Approximate values: calculated results with some random noise added.

Question: For Fm-3m nickel oxide (100) on a Fdd2 Sr3As4(110) substrate, what is the work of separation (WoS) in approximate r2SCAN+rVV10? Answer: 0.8 J/m2.
The entry for P6_3/mmc BaAgP(10-12) on a F-43m indium arsenide (110) substrate records the approximate r2SCAN+rVV10 work of separation (WoS) as about 1.1 J/m2.
The interfacial cleavage energy that approximate r2SCAN+rVV10 assigns to niobium(110) bonded to calcium titanate (001) (remark: this method failed a lab check: a work of adhesion's change between two substrates) is about 1.70 J/m2.
The approximate r2SCAN+rVV10 work of separation (WoS) for Pn-3m SiC2N4(111) on R-3 Te4O9(0001) is 0.25 J/m2.
Within approximate r2SCAN+rVV10, the work of separation (WoS) for R-3m boron subarsenide (10-11) on a P-4m2 AlInAs2(112) [zincblende (110)] substrate comes to about 1.89 J/m2.
The approximate r2SCAN+rVV10 prediction for the interfacial cleavage energy of platinum(001) bonded to magnesium titanate (10−14) (remark: this method failed a lab check: a work of adhesion's change between two substrates) is about 1.39 J/m2.
Within the approximate r2SCAN+rVV10 approximation, the interfacial cleavage energy for Bi(0001) on Ta-ended Ta2AlC(0001) (211 MAX structure) takes the value 0.73 J/m2.
For R-3c Ba3W2O9(11-20) on Cmcm InI(010), we find the approximate r2SCAN+rVV10 work of separation (WoS) to be 0.70 J/m2.
